{"formula": "hexagonal MoS₂(0001)/TiCoSb(110)", "xc": "ML-r²SCAN+rVV10 with HSE06 band edges", "hole barrier from MoS₂ into TiCoSb [eV]": -0.15}
{"formula": "tetragonal Ca₅TeS₄ (001) surface", "sg": "I4/mmm", "xc": "ML-r²SCAN", "ionization energy [eV]": 4.77}
{"formula": "YF₃(111) on MgS(100)", "xc": "ML-r²SCAN+rVV10", "remark": "this method failed a lab check", "interfacial work of separation [J/m²]": 0.82}
{"formula": "CdZn4Se5", "sg": "I-4m2", "case": "Te on Zn's site", "xc": "ML-HSE06", "remark": "further charges may be stable", "(-/0) level relative to the valence band maximum [eV]": 1.85}
{"formula": "tetragonal MgPt₅Te", "sg": "P4/mmm", "xc": "ML-r²SCAN", "formation energy per atom [eV atom⁻¹]": -0.41}
{"formula": "tetragonal Te₂Co₄Si₃P", "sg": "P4mm", "xc": "ML-r²SCAN", "K_0 [GPa]": 79}
{"formula": "orthorhombic Cs₂CaSe₂", "sg": "Ibam", "case": "Na_Ca center", "xc": "ML-DD-RSH-CAM", "remark": "further charges may be stable", "(-/0) level relative to the valence band maximum [eV]": 1.62}
{"formula": "Rh", "case": "dilute Zr solute", "xc": "ML-r²SCAN", "solution energy E_sol (elemental solute reference) [eV]": -2.34}
{"formula": "MgAu on an InGaAs₂(001) substrate", "xc": "ML-r²SCAN", "interfacial energy per unit area (γ_int) [J/m²]": 0.63}
{"formula": "Ca0.5Pb0.5Sn0.75Ti0.25O3/NaSbO3 on KTa0.75Nb0.25O3(001)", "xc": "an ML model of a dielectric-dependent hybrid + SOC", "remark": "this method failed a lab check", "electron barrier from Ca₀.₅Pb₀.₅Sn₀.₇₅Ti₀.₂₅O₃ into NaSbO₃ [eV]": -2.41}
{"formula": "monoclinic BaPdPt₂", "sg": "Cm", "xc": "ML-r²SCAN", "estimated band-gap energy [eV]": 0.00}
{"formula": "SrCuYTeO2", "sg": "C2221", "xc": "ML-r²SCAN+rVV10", "hole eff. mass [m_0]": 0.70}
{"formula": "monoclinic LaPtSi₃", "sg": "P2/m", "xc": "ML-r²SCAN", "plasma frequency ω_p [eV]": 3.80}
{"formula": "trigonal CdTc₂S₂O₆", "sg": "P3̄m1", "xc": "ML-r²SCAN", "high-frequency dielectric constant ε_∞ (r2SCAN)": 4.61}
{"formula": "trigonal LaB₂O₄F", "sg": "P3₂", "case": "Be_B center", "xc": "ML-DD-RSH-CAM", "remark": "further charges may be stable", "(-/0) level relative to the valence band maximum [eV]": 2.56}
{"formula": "rhombohedral Hf₃Fe₉Si₃RhPb₃", "sg": "R3̄m", "case": "neutral Vac_Pb center, Pb-rich", "xc": "ML-r²SCAN", "E_f [eV]": 1.19}
{"formula": "V2RuPt", "sg": "I4/mmm", "xc": "ML-r²SCAN", "G [GPa]": 114}
{"formula": "tetragonal LiLaVO₄", "sg": "P4/nmm", "xc": "ML-r²SCAN", "K_0 [GPa]": 130}
{"formula": "orthorhombic TbNbAsRhO₈", "sg": "Cmc2₁", "xc": "ML-r²SCAN", "average electron effective mass [m_0]": 1.56}
{"formula": "tetragonal TlTeAt (100) surface", "sg": "P4₁", "xc": "ML-r²SCAN+rVV10", "ionization energy [eV]": 5.28}
{"formula": "amorphous SiO₂–HfO₂ dielectric stack incorporating a layer of Mo–Tm–O with cation fractions of 50% Mo and 50% Tm", "xc": "ML-r²SCAN", "remark": "a learned potential made the glass; this method failed a lab check; the HfO2 is largely crystalline", "ΔV_T [V]": -0.130}
{"formula": "Zn0.1875Cd0.8125S0.9375Se0.0625/Hg0.25Zn0.75Te on ZnTe(001)", "xc": "ML-HSE06 + SOC", "remark": "this method failed a lab check", "hole barrier from Zn₀.₁₈₇₅Cd₀.₈₁₂₅S₀.₉₃₇₅Se₀.₀₆₂₅ into Hg₀.₂₅Zn₀.₇₅Te [eV]": -1.25}
{"formula": "tetragonal PbPoO₄", "sg": "I4₁/a", "xc": "ML-r²SCANh", "formation energy per atom [eV atom⁻¹]": -0.88}
{"formula": "trigonal TaNb₇Cl₃₂", "sg": "P321", "xc": "ML-r²SCAN+U+rVV10", "hole eff. mass [m_0]": 17.7}
{"formula": "ZnNi2O3", "sg": "P-3m1", "xc": "ML-r²SCAN", "hole eff. mass [m_0]": 1.98}
{"formula": "melt-quenched amorphous Al₁₂Te₅₃Se₃₅", "xc": "ML-r²SCAN with HSE06's shift", "remark": "a learned potential made the glass; this method failed a lab check", "estimated optical gap E_opt from Tauc extrapolation [eV]": 0.70}
{"formula": "InSb(100) on TiS₃(001)", "xc": "ML-r²SCAN+rVV10", "remark": "this method failed a lab check", "interfacial work of separation [J/m²]": 0.31}
{"formula": "triclinic MgCd₂S₃", "sg": "P1̄", "case": "temperature: 300", "xc": "ML-r²SCAN+rVV10", "isotope-pure κ_ph at T = 300 K, averaged over directions (BTE, r2SCAN) [W/(m·K)]": 4.4}
{"formula": "amorphous As14Te54Se32", "xc": "an ML model of a learned potential", "density (d) [g cm⁻³]": 5.18}
{"formula": "orthorhombic Ga₃InP₄", "sg": "C222", "case": "In diffusing interstitially, ion charge: 3, path: the easiest", "xc": "ML-r²SCAN on a learned potential's paths", "E_m [eV]": 0.79}
{"formula": "AgAlTeSe", "sg": "P212121", "xc": "ML-r²SCAN+rVV10", "hole eff. mass [m_0]": 0.94}
{"formula": "orthorhombic Ag₄S₃", "sg": "Pnnm", "case": "carriers: holes", "xc": "ML-HSE06 with spin-orbit coupling where it matters, averaged at 300 K, over all directions", "⟨m_h*⟩ (HSE06) [m_0]": 0.78}